compound & method & remark & result \\
\hline
Si0.90625Sn0.09375/Si0.75Ge0.25 on Si0.9375Ge0.0625(110) & ML-HSE06 + SOC & this method failed a lab check & hole barrier from Si₀.₉₀₆₂₅Sn₀.₀₉₃₇₅ into Si₀.₇₅Ge₀.₂₅ 0.15 eV \\
Hg₀.₁₂₅Zn₀.₈₇₅S₀.₁₈₇₅Se₀.₈₁₂₅/In₀.₁₂₅Al₀.₇₅Ga₀.₁₂₅As₀.₁₂₅Sb₀.₈₇₅ heterojunction, (001) orientation, at the in-plane lattice constant of InP & ML-HSE06 + SOC & this method failed a lab check & hole barrier from Hg₀.₁₂₅Zn₀.₈₇₅S₀.₁₈₇₅Se₀.₈₁₂₅ into In₀.₁₂₅Al₀.₇₅Ga₀.₁₂₅As₀.₁₂₅Sb₀.₈₇₅ -1.23 eV \\
Al0.125Ga0.875Sb/AlSb on GaAs(001) & ML-HSE06 + SOC & this method failed a lab check & hole barrier from Al₀.₁₂₅Ga₀.₈₇₅Sb into AlSb 0.42 eV \\
Al₀.₀₆₂₅Ga₀.₉₃₇₅As₀.₆₂₅P₀.₃₇₅/GaP heterojunction, (110) orientation, at the in-plane lattice constant of GaP & ML-HSE06 + SOC & this method failed a lab check & hole barrier from Al₀.₀₆₂₅Ga₀.₉₃₇₅As₀.₆₂₅P₀.₃₇₅ into GaP 0.50 eV \\